Estimates for ideal, clean interfaces

ML-r2SCAN+rVV10 predicts that Pd(111)/Ag(110) has a work per unit area to separate the interface into two free surfaces of 2.76 J/m^2.

ML-r2SCAN+rVV10 gives F-43m VFeSb(110) on F-43m CuI(110) a work per unit area to separate the interface into two free surfaces of 1.58 J/m^2.

ML-r2SCAN+rVV10 predicts that the interface between Al$_3$Sc(111) and ζ-Fe2N-structured W$_2$C(101) (remark: this method has passed no lab check, and failed one on pairs that react) has a reversible work per unit area to separate the interface into two free surfaces of 3.5 J/m^2.

ML-r2SCAN+rVV10 gives ZrRu(110)/ZrMo$_2$(110) a work per unit area to separate the interface into two free surfaces of 3.99 J/m^2.